{"compound": "Ba7MnNp3O21Zn3", "space_group": "Fm-3m, No. 225", "method": "ML-r²SCAN+U", "saturation magnetization [T]": 0.142}
{"compound": "ClI2Li6N", "space_group": "C2/c, No. 15", "method": "ML-r2SCAN meta-GGA", "me* (DOS) [m0]": 0.38}
{"compound": "Bi5C2I9", "space_group": "P-1", "method": "ML-r²SCAN+rVV10", "theoretical density [g/cm³]": 6.08}
{"compound": "BiO4S", "space_group": "C2, No. 5", "system": "300 K", "method": "ML-r2SCAN meta-GGA", "frequency at 90% cumulative lattice thermal conductivity [cm^-1]": 276}
{"compound": "La2S5Ti", "space_group": "Pnma, No. 62", "method": "ML-r²SCAN shifted to the HSE06 gap", "index of refraction at 589 nm": 3.48}
{"compound": "Sr2CuMnO3S", "space_group": "P4/nmm", "method": "ML-r2SCAN meta-GGA", "maximum sphere-projected spin moment [μB]": 3.24}
{"compound": "Au6Ca2InSi", "space_group": "R-3m, No. 166", "method": "ML-r2SCAN meta-GGA", "−Re(ε)/Im(ε) at a wavelength of 633 nm": 0.84}
{"compound": "F3InO4Rb2Se2", "space_group": "P21, No. 4", "method": "ML-r2SCAN meta-GGA", "effective mass of the electron polaron [m0]": 8.0}
{"compound": "Er4Ga4Ir3Rh13", "space_group": "Amm2, No. 38", "method": "ML-r2SCAN meta-GGA", "remark": "4f moments left out", "magnitude of the spin polarization at the Fermi level [%]": 2.1}
{"compound": "Na6Mn2NiS6", "space_group": "P63/mmc", "method": "ML-r²SCAN shifted to the HSE06 gap", "direct-transition absorption coefficient α(589 nm) [per μm]": 0.0}
{"compound": "TiCu2Zn3", "space_group": "P63/mmc", "method": "ML-r2SCAN meta-GGA", "minimum unscreened plasma energy over polarizations [eV]": 3.62}
{"compound": "Ca5CoGe2", "space_group": "Pnma, No. 62", "method": "ML-r2SCAN meta-GGA", "N(EF) [per eV per atom]": 0.257}
{"compound": "Co14In5Nb21RhSc7", "space_group": "Immm, No. 71", "method": "ML-r2SCAN meta-GGA", "Fermi-level density of states [per eV per atom]": 0.669}
{"compound": "AgLaO2", "space_group": "P63/mmc, No. 194", "method": "ML-r²SCAN shifted to the HSE06 gap", "double refraction for 589 nm light": 0.080}
{"compound": "Ag2Au2Ca2GaPd", "space_group": "P21/m, No. 11", "method": "ML-r2SCAN meta-GGA", "reflection dip wavelength λ_dip [nm]": 519}
{"compound": "CaHgP2Sr", "space_group": "Cmc21, No. 36", "system": "300 K", "method": "ML-r²SCAN+rVV10", "frequency at 90% cumulative lattice thermal conductivity [cm^-1]": 143}